ML estimates for materials that may not exist (not simulated directly).

We ran ML-r²SCAN+rVV10 on a learned potential's paths on V_Sb migration in trigonal GaGeSb (space group P3̄m1) (path: the easiest) and found that its diffusion barrier is 1.46 eV. When triclinic InZr₃N₅ (space group P1̄) is calculated with ML-r2SCAN meta-GGA, the E_f is -1.36 eV/atom.